To the reader: each result here is what a machine-learned model estimates the named functional would give, not a calculation or measurement. Some random noise has been added.

For the relaxed interfacial work of separation of rhombohedral trifluoride-structured AlF3 (11-20) coated with Ni (111), with 5.8e14 atoms/cm² of Al at the boundary (remark: this method failed a lab check: a work of adhesion's change between two substrates), ML-r2SCAN+rVV10 yields about 0.7 J/m².
If ML-r²SCAN is used for the Pd (001)/TiO2 (110) (rutile type) interface after the addition of 3.9 atoms/nm² of C (remark: not checked against measurements), the resulting film-substrate work of separation (including relaxation, with the impurity remaining on the surface where it is more stable) is 0.9 J/m².
If ML-r²SCAN is used for an interface between Cd (hcp) and Si (110) containing Al on the Si sublattice (remark: an idealized interface), the resulting interface segregation energy is -0.6 eV.
Result for a layer of TiAl (101) on a substrate of delafossite-structured PtCoO2 (01-12) with N at 0.15 monolayer coverage sandwiched between them (remark: not checked against measurements), ML-r²SCAN level, relaxed work of separation (impurity left on the energetically preferred surface): 3.1 J/m².
For the complex binding energy (neutral defects, isolated defects minus complex) of an Ag-for-Si substitution neighboring Cr in an interstitial position in zirconium(IV) silicate (I41/amd), ML-HSE06 yields 7.7 eV.
If ML-r²SCAN is used for TiAl (101) on ZrO2-terminated cubic perovskite-structured BaZrO3 (001) with O impurities at 7.4e14 cm⁻² where the two meet (remark: not checked against measurements), the resulting relaxed work of separation is about 1.1 J/m².
As for a single Cr interstitial added to a single Se4V defect in Si, the neutral-interstitial binding energy with ML-HSE06 comes out at about -0.24 eV.
Evaluating the relaxed separation work (lower of the values for leaving the impurity on the film or on the substrate) for C-terminated tungsten carbide-structured WC (0001) coated with Cu (001), with 2.9e14 Cl atoms per square centimetre at the boundary (remark: this method has passed no lab check, and failed one on pairs that react) with ML-r2SCAN+rVV10 gives about 2.97 J/m².
ML-r²SCAN puts the solute segregation energy (energy with the dopant at its preferred interface site less that with it in the semiconductor) for one B atom in place of a host Si atom at the Si (111) face beneath a layer of Cu (remark: an idealized interface) at about -0.2 eV.
With the ML-HSE06 functional, the neutral-interstitial binding energy for interstitial Zr added to a vacant site bordered by four Sb in substitutional positions in α-Ge works out to 1.7 eV.
With ML-r²SCAN, the interface segregation energy (lowest-energy interface site minus semiconductor bulk site) for interstitial S at the boundary between Si (110) and a film of CoSi (remark: an idealized interface) is about -2.28 eV.
Here the best-site segregation energy for the Zn-on-Si substitution placed at the Mo3Si-on-Si (111) interface (remark: an idealized interface) is given by ML-r²SCAN as -1.51 eV.
Question: For the S(i)–F(i) pair in anatase TiO2 (I4_1/amd, no. 141), what is the binding energy (positive if they attract) (between neutral defects) in ML-HSE06? Answer: 1.1 eV.
We report the ML-HSE06 binding energy (positive if they attract) (between neutral defects) for the W–Na complex (W(Al)–Na(i)) in rhombohedral AlLaO3 (R-3c) as about 0.1 eV.
With the ML-r²SCAN functional, the interfacial dopant segregation energy for an extra Nb atom between lattice sites at the NbGe2/Si (111) interface (remark: an idealized interface) works out to -2.5 eV.
The ML-HSE06 prediction for the defect-defect binding energy of a single Ti atom replacing W as a nearest neighbour of an extra Nb atom on the monolayer in ML WSe2 (remark: all defects neutral) is 2.1 eV.
Turning to Au (111) deposited over C impurities at 1.1e15 cm⁻² on wolframite-structured MgWO4 (010) (remark: not checked against measurements), the ML-r²SCAN work of separation (relaxed separated slabs minus the joined interface, per unit area, with the impurity on its preferred side) amounts to 0.1 J/m².
The ML-HSE06 data give the binding energy E_b (> 0 is attractive) for neutral pair from neutral constituents for the Hf-Pt pair (Hf_i–Pt_Ge) in α-germanium as about 1.8 eV.
